Surrogate-model predictions

Crystal, Space group, Case, Functional, Remark, Result
wurtzite AlN, -, Y-on-Al substitution directly beside substitutional Sn on the Al site, ML-estimated HSE06, shallow levels aren't counted, transition level above valence band (+1/-1) 4.37 eV
diamond-cubic Ge, Fd-3m, Se_Ge-H_i complex, surrogate HSE06, -, pair binding energy for a Fermi level at mid-gap 1.24 eV